Machine-learning estimates, not calculations

crystal  symmetry  system  theory  result
HZO (HfZrO4)  Pc  complex formed by a sodium-for-zirconium substitution and an aluminum-for-hafnium substitution, ordered alloy structure  ML-estimated HSE  binding energy (positive if they attract) (between neutral defects) 1.4 eV
cubic Sc2O3  Ia-3  Mg on Sc's site next to interstitial Fe  ML-estimated HSE  binding energy (positive if they attract) (Mg_Sc(-1) + Fe_i(+2) → Mg_Sc–Fe_i(+1)) 1.05 eV
monoclinic gallium(III) oxide  -  complex formed by an oxygen interstitial and a selenium-for-oxygen substitution  ML-HSE  binding energy (positive if they attract) (between neutral defects) 0.38 eV
alpha-quartz GeO2  P3121  Sn on Ge's site next to interstitial vanadium (V, which isn't a vacancy)  estimated HSE  binding energy (positive if they attract) (Sn_Ge(0) + vanadium_i(+2) → Sn_Ge–vanadium_i(+2)) 0.14 eV
zircon-type ZrSiO4  -  complex formed by interstitial hydrogen and a tantalum-for-silicon substitution  ML-estimated HSE  binding energy (positive if they attract) (Ta_Si(-1) + H_i(-1) → Ta_Si–H_i(-2)) 0.76 eV
monoclinic zirconium dioxide  P2_1/c  complex formed by a phosphorus-for-zirconium substitution and a lanthanum-for-zirconium substitution  estimated HSE  binding energy (positive if they attract) (Fermi level at mid-gap) 0.85 eV
4H-SiC  P63mc  F on Si's site next to O on C's site  ML-HSE  binding energy (positive if they attract) (F_Si(+1) + O_C(+2) → F_Si–O_C(+3)) 1.1 eV
diamond cubic Si  Fd-3m  Nb on Si's site next to Se on Si's site  ML-predicted HSE  binding energy (positive if they attract) (Nb_Si(+1) + Se_Si(+1) → Nb_Si–Se_Si(+2)) 0.36 eV
alpha-gallium(III) nitride  -  complex formed by a tungsten-for-gallium substitution and a scandium-for-gallium substitution  ML-HSE  binding energy (positive if they attract) (Fermi level at mid-gap) 0.15 eV
zinc-blende GaAs  F-43m  Se on As's site next to interstitial Ni  ML-estimated HSE  binding energy (positive if they attract) (between neutral defects) 0.04 eV
alpha-quartz silicon dioxide  -  complex formed by a sulfur-for-oxygen substitution and a barium-for-silicon substitution  estimated HSE  binding energy (positive if they attract) (Ba_Si(0) + S_O(+1) → Ba_Si–S_O(+1)) 4.8 eV
baddeleyite-type hafnia  -  complex formed by interstitial nickel and a silicon-for-hafnium substitution  ML-predicted HSE  binding energy (positive if they attract) (Fermi level at the conduction band's bottom) 0.89 eV